Machine-learning estimates, not calculations

Ru2Si(100) with a HoHg(110) overlayer by ML-r²SCAN+rVV10 -> work of separation 3.58 J/m²